Estimates for ideal, clean interfaces

{"compound": "Pd (111) deposited on PtSi (210) (MnP type)", "method": "ML-estimated r²SCAN+rVV10", "remark": "this method has passed no lab check, and failed one on pairs that react", "work of separation W_sep [J m⁻²]": 3.5}
{"compound": "Fm-3m Rh (100) grown on Cc Cu₂SiSe₃ (010)", "method": "ML-estimated r²SCAN+rVV10", "remark": "this method failed a lab check: work of separation", "work of separation W_sep [J m⁻²]": 3}
{"compound": "Fm-3m Ir (110) grown on Pm-3m MgPd (100)", "method": "ML-estimated r²SCAN+rVV10", "work of separation W_sep [J m⁻²]": 3.8}
{"compound": "P-31c Ti₆O (0001) grown on Pm-3m VRh₃ (111)", "method": "ML-estimated r²SCAN+rVV10", "work of separation W_sep [J m⁻²]": 5.5}
{"compound": "P6₃/mcm Sc₅Si₃ (0001) grown on R-3m Bi₂Te₃ (0001)", "method": "ML-estimated r²SCAN+rVV10", "remark": "this method failed a lab check: work of separation", "work of separation W_sep [J m⁻²]": 2.1}
{"compound": "Fd-3m YPt₂ (110) grown on P4/mmm FePt (001)", "method": "ML-estimated r²SCAN+rVV10", "work of separation W_sep [J m⁻²]": 3.6}
{"compound": "C2/c LuNbO₄ (010) grown on R-3m Bi₂Se₃ (0001)", "method": "ML-estimated r²SCAN+rVV10", "work of separation W_sep [J m⁻²]": 0.3}
{"compound": "Cu (111) deposited on Ta-terminated Ta₂B (001) (CuAl2 type)", "method": "ML-estimated r²SCAN+rVV10", "remark": "this method has passed no lab check, and failed one on pairs that react", "work of separation W_sep [J m⁻²]": 4.1}
{"compound": "Pm-3m NbO(100) on F-43m CdTe(100)", "method": "ML-estimated r²SCAN+rVV10", "remark": "this method failed a lab check: work of separation", "work of separation W_sep [J m⁻²]": 1.7}
{"compound": "P6/mmm TaB₂ (10-11) grown on Im-3m Fe (100)", "method": "ML-estimated r²SCAN+rVV10", "work of separation W_sep [J m⁻²]": 4.2}
{"compound": "P6₃/mmc Re (10-11) grown on I4/mmm ZrH₂ (101)", "method": "ML-estimated r²SCAN+rVV10", "work of separation W_sep [J m⁻²]": 3.8}
{"compound": "I4/mmm WSi₂ (110) grown on F-43m ZnSe (111)B", "method": "ML-estimated r²SCAN+rVV10", "remark": "this method failed a lab check: work of separation", "work of separation W_sep [J m⁻²]": 1.2}
{"compound": "P-3m1 CaMg₂N₂ (10-11) grown on P2/c InTaO₄ (010)", "method": "ML-estimated r²SCAN+rVV10", "work of separation W_sep [J m⁻²]": 1.5}
{"compound": "P6/mmm ScB₂ (0001) grown on Pm-3m CoAl (110)", "method": "ML-estimated r²SCAN+rVV10", "work of separation W_sep [J m⁻²]": 4.9}
{"compound": "I4/m Nb4N5(100) on Immm Nb3B4(001)", "method": "ML-estimated r²SCAN+rVV10", "work of separation W_sep [J m⁻²]": 3.1}
{"compound": "Pnma BaCu₂S₂ (001) grown on F-43m LuNiSb (110)", "method": "ML-estimated r²SCAN+rVV10", "work of separation W_sep [J m⁻²]": 2}
{"compound": "CuAu (101) deposited on TiN (001) (rock salt type)", "method": "ML-estimated r²SCAN+rVV10", "remark": "this method has passed no lab check, and failed one on pairs that react", "work of separation W_sep [J m⁻²]": 1.6}
{"compound": "P6₃/mcm Ti₅Si₃ (10-10) grown on Pnma ScAlO₃ (100)", "method": "ML-estimated r²SCAN+rVV10", "remark": "this method failed a lab check: work of separation", "work of separation W_sep [J m⁻²]": 2.6}
{"compound": "P63/mmc V2AlC(0001) on Cmcm AgCuS(001)", "method": "ML-estimated r²SCAN+rVV10", "remark": "this method failed a lab check: work of separation", "work of separation W_sep [J m⁻²]": 3.4}
{"compound": "R-3m B13C2(01-12) on R-3 La4Ti3O12(10-14)", "method": "ML-estimated r²SCAN+rVV10", "remark": "this method failed a lab check: work of separation", "work of separation W_sep [J m⁻²]": 1.7}
{"compound": "I-42m V₃S (110) grown on P6/mmm TaB₂ (10-11)", "method": "ML-estimated r²SCAN+rVV10", "work of separation W_sep [J m⁻²]": 3.3}
{"compound": "P6₃mc AlN (0001)B grown on R-3m AgScO₂ (0001)", "method": "ML-estimated r²SCAN+rVV10", "work of separation W_sep [J m⁻²]": 2.8}
{"compound": "Im-3m W(110) on P6/mmm SrPd5(0001)", "method": "ML-estimated r²SCAN+rVV10", "work of separation W_sep [J m⁻²]": 5.1}
{"compound": "P6/mmm YCu₅ (11-21) grown on Im-3m W (110)", "method": "ML-estimated r²SCAN+rVV10", "work of separation W_sep [J m⁻²]": 3.8}